Calculated results with some random noise added

Task: estimate the approximate HSE result for a vacancy of O next to interstitial H in monoclinic HfO2 in P21/c.
Answer: (1-/2-) CTL above the VBM 4.79 eV

Task: estimate the approximate HSE result for an O-site vacancy neighboring an O-site vacancy in alpha-Al$_{2}$O$_{3}$.
Answer: E$_{b}$ (positive means attraction) for (V$_{\mathrm{O}}$–V$_{\mathrm{O}}$)$^{2-}$ from V$_{\mathrm{O}}^{2-}$ + V$_{\mathrm{O}}^{0}$ 2.21 eV